At the ML-r2SCAN+rVV10 level, the Sn2Ba5P6 (201) surface (No. 55) (from the bulk band edges) shows an ionisation energy of 2.95 eV. According to ML-HSE06, the AuLaCa2F8 (101) surface (No. 139) (from the bulk band edges) has an ionisation energy of 6.61 eV. According to ML-HSE06, the (023) surface of Ga3Bi3SbPtRhO15 (P-1) (from the bulk band edges) has an ionisation energy of 6.31 eV. According to ML-HSE06, the (0001) surface of Mg4Sc5Ti3S16 (R-3m) (from the bulk band edges) has an ionisation energy of 5.42 eV.